Machine-learning estimates for real and hypothetical materials:

When Sc3Ni/a-ZrO2 is calculated with ML-DFT (r2SCAN) (remark: a learned potential made the glass; this method failed a lab check), the Φm,eff is 3.6 eV.
We ran ML-DFT (r2SCAN) on crystalline TaZrC2/a-Al2O3, with 4.5 interfacial O atoms per nm² (remark: a learned potential made the glass; this method failed a lab check) and found that its Φm,eff is 3.8 eV.
When crystalline NbTiN2/a-HfSiO4, with 2 interfacial O atoms per nm² is calculated with ML-DFT (r2SCAN) (remark: a learned potential made the glass; this method failed a lab check), the Φm,eff is 4.8 eV.
We ran ML-DFT (r2SCAN) on crystalline Mo3ZnN4/a-ZrO2 (remark: a learned potential made the glass; this method failed a lab check) and found that its Φm,eff is 3.9 eV.
When Zr3W on amorphous HfSiO4 is calculated with ML-DFT (r2SCAN) (remark: a learned potential made the glass; this method failed a lab check), the Φm,eff is 3.9 eV.
When MoTl on amorphous HfO2 is calculated with ML-DFT (r2SCAN) (remark: a learned potential made the glass; this method failed a lab check), the Φm,eff is 4.0 eV.
When crystalline TlMo/a-HfSiO4, with 4.5 interfacial O atoms per nm² is calculated with ML-DFT (r2SCAN) (remark: a learned potential made the glass; this method failed a lab check), the Φm,eff is 4.7 eV.
When Mo3Ti/a-SiO2 is calculated with ML-DFT (r2SCAN) (remark: a learned potential made the glass; this method failed a lab check), the Φm,eff is 4.0 eV.
We ran ML-DFT (r2SCAN) on CdRu on amorphous HfO2 (remark: a learned potential made the glass; this method failed a lab check) and found that its Φm,eff is 3.8 eV.
When crystalline TaSn/a-Al2O3 is calculated with ML-DFT (r2SCAN) (remark: a learned potential made the glass; this method failed a lab check), the Φm,eff is 4.4 eV.
When InPt on amorphous ZrO2 is calculated with ML-DFT (r2SCAN) (remark: a learned potential made the glass; this method failed a lab check), the Φm,eff is 4.2 eV.
We ran ML-DFT (r2SCAN) on largely disordered La3Ir/a-HfSiO4, with 4.5 interfacial O atoms per nm² (remark: a learned potential made the glass; this method failed a lab check) and found that its Φm,eff is 3.6 eV.